compound	space group	theory	shear modulus [GPa]
CaSc2Si2	Cmce	ML-r²SCAN	43.8